## Fm-3m K2O(111) on P63/mmc Mg(0001)
ML-r²SCAN+rVV10 results
remark: this method failed a lab check
interfacial work of separation: 0.25 J m⁻²

## amorphous Hf91Pd5Al4 oxide
ML-r²SCAN+rVV10 results
remark: a learned potential made the glass
density: 9.24 g/cc

## Ca3SbP (R-3)
ML-r²SCAN+rVV10 results
formation energy: -1.21 eV per atom

## amorphous (In2O3)0.323(Ga2O3)0.252(SnO2)0.425
ML-r²SCAN results
remark: a learned potential made the glass
static dielectric constant: 14.5

## In4Cd2P2Se9 (No. 91)
ML-r²SCAN+rVV10 results
me*: 0.257 m0

## KAlS2O6 (No. 62)
ML-r²SCAN results
remark: without LO-TO splitting
maximum zone-center phonon frequency (no LO-TO splitting): 1138 cm-1

## TiInO3 (No. 194), V_O^× center, O-rich
ML-r²SCAN+U results
energy of formation: 4.50 eV

## Sc2Ba3O5S (No. 123), Ba hopping between interstitial positions, ion charge: 2, path: the easiest
ML-r²SCAN on a learned potential's paths results
barrier height for migration: 0.20 eV

## In5Co2Ca2Sc2(001) (No. 10)
ML-r²SCAN results
γ_surf: 0.87 J m⁻²

## amorphous 81ZrO2·19Bi2O3
ML-r²SCAN results
remark: a learned potential made the glass
static dielectric constant: 25.5

## AuLaCaSe3 (No. 63)
ML-HSE results
high-frequency dielectric constant: 7.23

## AgAlTe2 (P-4m2), (112) surface
ML-r²SCAN+rVV10 results
ionisation energy: 5.43 eV